Neural-network predictions for possibly hypothetical materials.

[ML-r2SCAN] Al3 Co2 Si1 (110) surface in Fd-3m, no. 227: work function φ = 4.53 eV
[ML-PBEsol] As1 C4 Nb1 (0001) surface in P6/mmm, no. 191: work function φ = 4.71 eV
[ML-PBEsol] ordered ScSn0.5Ge0.5 (010) surface in Cmcm, no. 63: work function φ = 3.55 eV
[ML-r2SCAN] Al2 Eu1 Si2 (0001) surface in P-3m1, no. 164: work function φ = 3.82 eV